| Formula | Method | Remark | Electron barrier height [eV] |
|---|---|---|---|
| AlN (10-10) with an YPt3 overlayer | ML-r2SCAN with HSE06 band edges | this method failed a lab check | 2.99 |
| GaN (0001) with a NbNi3 overlayer | ML-r2SCAN with HSE06 band edges | this method failed a lab check | 1.04 |